Surrogate-model predictions

compound & system & functional & result \\
\hline
polar orthorhombic HfO2 & nearest-neighbor pair of an extra, interstitial Na atom and W at a Hf site & ML-HSE06 & fixed-charge binding energy (q = +2) 0.09 eV \\
4H-SiC & substitutional Al on the Si sublattice paired with a F_C substitution & estimated HSE06 & binding energy of the neutral pair 4.09 eV \\